Machine-learning estimates, not calculations

crystal; method; remark; work of interfacial separation [J/m²]
ZnCN2(100) on top of Sr2Sn(001); ML-estimated r2SCAN+rVV10; -; 1.6
SrSn(001) on top of CuAl2(110); ML-estimated r2SCAN+rVV10; -; 1.3
Rb2PtS2(011) on top of AlGaN2(010) [wurtzite (10-10)]; ML-estimated r2SCAN+rVV10; -; 0.5
Zr3Al3C5(0001) on top of BeS(111)A; ML-estimated r2SCAN+rVV10; this method failed a lab check: work of separation; 2.4
IrO2(100) on top of CaTiO3(001); ML-estimated r2SCAN+rVV10; this method failed a lab check: work of separation; 2.4
V3S(110) on top of MoP(10-10); ML-estimated r2SCAN+rVV10; -; 3.6
P42/mnm TaO2(100) on Fd-3m C(111); ML-estimated r2SCAN+rVV10; this method failed a lab check: work of separation; 2.8
Cu(110) on top of PbSe(111); ML-estimated r2SCAN+rVV10; this method failed a lab check: work of separation; 1.3